# Approximate values from a learned model (not simulated directly)

Calculations on tetragonal Sr₃Au in P4/mmm, #123 with ML-r2SCAN yield a longitudinal sound speed of 2.71 km/s.
Calculations on monoclinic KAgPtSeS₂ in P2₁/m, #11 with ML-r2SCAN+rVV10 shifted to the HSE06 gap yield a birefringence at 589 nm of 0.99.
Calculations on monoclinic Sr₄Zr₉Sn₃Pd₃ in P2₁/c, #14 with ML-r2SCAN yield a sunlight absorbed by an opaque piece of 46.4 %.
Calculations on monoclinic Ca₂AuGe in P2₁/m, #11 with ML-r2SCAN yield an absorption of a small sphere in water (400 to 700 nm) of 24.5 μm²/μm³.